Estimates, from a fitted model

Columns: ML-estimated elastic constant C12 [GPa]; ML-estimated formation enthalpy [eV/atom]; ML-estimated highest zone-centre phonon frequency [cm⁻¹]
KCl0.71Br0.29 is 7.2, -2.20, 155
FS [P63/mmc] is 3.31, -1.01, 698
ordered In0.5Al0.5Br3 [R-3] is 5.8, -1.22, 383
SrS11 is 7.3, -0.39, 519
SiI4O12 is 21.1, -0.70, 935
CdH2 [P63/mmc] is 25.4, 0.17, 1459
Ca0.12Al1.188Zn2.43In0.792Fe0.47Si3O12 is 113, -2.68, 1019
CdAgF3 is 58, -1.87, 417
YMnNb2Au4 is 112, -0.38, 210
Pb0.49Bi0.5Ti0.5Co0.51O3 is 88, -1.85, 713
Sn0.5Si0.5O2 is 65, -2.50, 1037
AlS is 31.4, -1.22, 478
MnAuO2 is 80, -1.28, 684
NiPtRh is 184, -0.04, 236
DyV0.92P0.08O4 [I41/amd] is 52, -3.18, 914
Ti0.9In0.1 is 70, -0.10, 279
Ca2.99Al0.05Fe1.95Si3Ni0.01O12 [Ia-3d] is 90, -2.99, 963
V2O2.7N0.3 is 133, -2.38, 729
MgSi is 33.8, -0.10, 371
Re0.9Sc0.1 is 223, -0.08, 250
Rb2Ni0.05Hg0.95F4 is 26.8, -2.39, 411
Pr2.4Y0.6LaWO9 is 92, -3.40, 804
Ta0.25Nb0.75C0.982 is 130, -0.73, 615
Fe0.24Ni0.76 is 151, -0.11, 292